Properties predicted by machine learning for known or invented materials (not first-principles results).

When PbAgCl3 (space group Cmcm) is calculated with ML-r2SCAN shifted to the HSE06 gap + SOC, the photon energy hν at the 1 per micron onset of direct absorption is 3.33 eV. We ran ML-r2SCAN+rVV10 shifted to the HSE06 gap on In2Ti2Pa2Li3Cl18 (space group P-1) and found that its photon energy hν at the 1 per micron onset of direct absorption is 2.58 eV. When Al3KCs2F12 (space group R-3m) is calculated with ML-r2SCAN shifted to the HSE06 gap, the photon energy hν at the 1 per micron onset of direct absorption is 9.54 eV. When FrCu3TeO (space group R-3c) is calculated with ML-r2SCAN+rVV10 shifted to the HSE06 gap, the photon energy hν at the 1 per micron onset of direct absorption is 2.05 eV. When C9H18I4O5 (space group P2_1) is calculated with ML-r2SCAN+rVV10 shifted to the HSE06 gap, the photon energy hν at the 1 per micron onset of direct absorption is 3.47 eV. When BiRb3Cl6 (space group P2_1/c) is calculated with ML-r2SCAN+rVV10 shifted to the HSE06 gap, the photon energy hν at the 1 per micron onset of direct absorption is 5.07 eV. We ran ML-r2SCAN shifted to the HSE06 gap on TlH2F3 (space group P2_12_12_1) and found that its photon energy hν at the 1 per micron onset of direct absorption is 6.45 eV. We ran ML-r2SCAN+rVV10 shifted to the HSE06 gap on TlLi2AsF6 (space group R-3) and found that its photon energy hν at the 1 per micron onset of direct absorption is 5.18 eV. We ran ML-r2SCAN+rVV10 shifted to the HSE06 gap on Mg2HgBe2Se5 (space group I-4m2) and found that its photon energy hν at the 1 per micron onset of direct absorption is 2.39 eV. We ran ML-r2SCAN shifted to the HSE06 gap on AlNiDy3S7 (space group P2_1/c) and found that its photon energy hν at the 1 per micron onset of direct absorption is 2.81 eV. When MnSF5 (space group P422) is calculated with ML-r2SCAN+rVV10 shifted to the HSE06 gap, the photon energy hν at the 1 per micron onset of direct absorption is 4.69 eV. When Ca11H10HgN2Te5 (space group P-1) is calculated with ML-r2SCAN+rVV10 shifted to the HSE06 gap, the photon energy hν at the 1 per micron onset of direct absorption is 2.35 eV. When AlInNi2O5 (space group P2_1/m) is calculated with ML-r2SCAN shifted to the HSE06 gap, the photon energy hν at the 1 per micron onset of direct absorption is 3.97 eV. When RbKAg2I4 (space group P2/m) is calculated with ML-r2SCAN+rVV10 shifted to the HSE06 gap, the photon energy hν at the 1 per micron onset of direct absorption is 3.79 eV. When TcUK2O6 (space group Fm-3m) is calculated with ML-r2SCAN+U shifted to the HSE06 gap, the photon energy hν at the 1 per micron onset of direct absorption is 2.78 eV. When NiIn2CrTi3PaO14 (space group I-4m2) is calculated with ML-r2SCAN+U shifted to the HSE06 gap, the photon energy hν at the 1 per micron onset of direct absorption is 3.76 eV.